Compound, Theory, Unrelaxed work of separation W_sep [J m⁻²]
antimony(011̄2) contact to monolayer tin selenide, ML-r²SCAN+rVV10, 0.46